# Estimates from a network trained on simulations for real and hypothetical materials (not first-principles results)

Y4Al6O15 (space group P42/mcm)
functional: ML-DFT-r2SCAN
conduction-band effective mass: 0.70 mₑ

C36H38N4O2 (space group C2)
functional: ML-r2SCAN+rVV10
conduction-band effective mass: 6.8 mₑ

CsSnSb (space group P63mc)
functional: ML-r2SCAN+rVV10
conduction-band effective mass: 0.221 mₑ

Ba₂CuHfO₅ (space group I4/m)
functional: ML-DFT-r2SCAN
conduction-band effective mass: 3.6 mₑ

O₅PtZn₄ (space group Cm)
functional: ML-r2SCAN+U
conduction-band effective mass: 0.38 mₑ

AlF₆KLiRb (space group Pnma)
functional: ML-DFT-r2SCAN
conduction-band effective mass: 0.57 mₑ

C4H7ONICl (space group P-1)
functional: ML-r2SCAN+rVV10
conduction-band effective mass: 4.2 mₑ

BiCl₃ (space group C2/m)
functional: ML-DFT-r2SCAN
conduction-band effective mass: 0.95 mₑ

BaBr₄CsLi (space group P2₁/m)
functional: ML-r2SCAN+rVV10
conduction-band effective mass: 0.47 mₑ

MgNiO₆Te (space group P1)
functional: ML-r2SCAN+U
conduction-band effective mass: 4.1 mₑ

As₂Mg₃O₇ (space group C2/c)
functional: ML-r2SCAN+rVV10
conduction-band effective mass: 1.41 mₑ

Cu₃PaSe₄ (space group P-43m)
functional: ML-r2SCAN+rVV10
conduction-band effective mass: 5.6 mₑ

CsAuS3 (space group C2/c)
functional: ML-r2SCAN+rVV10
conduction-band effective mass: 0.87 mₑ

K2PaV3Sn8O22 (space group P-1)
functional: ML-r2SCAN+U
conduction-band effective mass: 10.0 mₑ

ZrSiGe6Se16S3 (space group C2/c)
functional: ML-r2SCAN+rVV10
conduction-band effective mass: 0.80 mₑ

AlGdO₆Sr₃ (space group P2₁/c)
functional: ML-DFT-r2SCAN
conduction-band effective mass: 1.40 mₑ